Predictions of a model fitted to DFT for materials that may not exist.

ML-DFT (r2SCAN) run on FrC4O3Li2F4Br (P21/c) finished: ΔEf = -1.7 eV per atom
ML-DFT (r2SCAN) run on Mg7TaCr7Se17 (C2) finished: Drude plasma energy ħΩ_p = 0.7 eV
ML-hybrid DFT (HSE06) run on FrU(PO4)2 (P-3m1), (01-11) facet, from the bulk band edges finished: IP = 8.0 eV
ML-hybrid DFT (HSE06) run on Cu2Ag3IrPdS8 (Imma) finished: estimated band gap = 0.0 eV
ML-DFT (r2SCAN) run on PdCu3/AlGaN2(0001) Schottky junction finished: interfacial energy σ = 1.5 J/m^2
ML-RPBE run on IrFe3 (I-4), (110) facet finished: ΔE_ads(CO) at the RPBE level = -1.6 eV
ML-DFT (r2SCAN) run on TlPbNbO6 (P312), (0001) surface finished: IP = 7.7 eV
ML-DFT (r2SCAN) run on SrFeNiAs2 (I-4m2), (110) facet finished: surface formation energy = 0.8 J/m^2